Surrogate-model predictions

Pm-3m TmTl(110) on P2/c ScNbO4(010); surrogate r2SCAN+rVV10 (remark: this method failed a lab check: work of separation); W_sep 1.64 J m-2
TiAl (101)/Nb-terminated NbB2 (0001) (aluminium diboride structure); surrogate r2SCAN+rVV10 (remark: this method has passed no lab check, and failed one on pairs that react); W_sep 4.51 J m-2
rhombohedral Bi3Se4 (0001) covered by α-Ga (100); surrogate r2SCAN+rVV10; W_sep 0.44 J m-2
NiAl (110)/Zr-terminated Zr2SnC (0001) (211 MAX structure); surrogate r2SCAN+rVV10 (remark: this method has passed no lab check, and failed one on pairs that react); W_sep 3.89 J m-2